# Neural-network predictions for known or invented materials

## ordered ZnSe0.8S0.2 (510) in Cmc21, No. 36
ML-r2SCAN meta-GGA results
IP: 6.09 eV